Surrogate-model predictions

| formula | theory | remark | interfacial work of separation [J/m^2] |
|---|---|---|---|
| I41/a SrMoO4(001) on P43212 SiO2(001) | surrogate r2SCAN+rVV10 | - | 2.08 |
| Be (10-11) (P63/mmc) on top of Cs (110) (Im-3m) | surrogate r2SCAN+rVV10 | - | 0.97 |
| Mo2N (001) (I41/amd) on top of InAs (110) (F-43m) | surrogate r2SCAN+rVV10 | this method failed a lab check: work of separation | 1.49 |
| FeB (001) (Pnma) on top of Mg (10-10) (P63/mmc) | surrogate r2SCAN+rVV10 | - | 2.18 |
| SrSn2As2 (0001) (R-3m) on top of V3Si (110) (Pm-3n) | surrogate r2SCAN+rVV10 | - | 2.6 |
| TiN (100) (Fm-3m) on top of MoP (10-10) (P-6m2) | surrogate r2SCAN+rVV10 | - | 1.6 |
| P42/mnm IrO2(110) on Fm-3m LaSe(100) | surrogate r2SCAN+rVV10 | - | 3.7 |
| ScRh3 (100) (Pm-3m) on top of ZnGa2O4 (100) (Fd-3m) | surrogate r2SCAN+rVV10 | this method failed a lab check: work of separation | 2.93 |
| Fm-3m CrN(100) on Pnma SrZrO3(010) | surrogate r2SCAN+rVV10 | - | 2.56 |
| Ir4Si5 (001) (P21/m) on top of AlP (110) (F-43m) | surrogate r2SCAN+rVV10 | this method failed a lab check: work of separation | 1.57 |
| Fm-3m HoTe(100) on Fm-3m Cu(110) | surrogate r2SCAN+rVV10 | - | 1.78 |
| YH2 (111) (Fm-3m) on top of Cu3Au (100) (Pm-3m) | surrogate r2SCAN+rVV10 | - | 2.08 |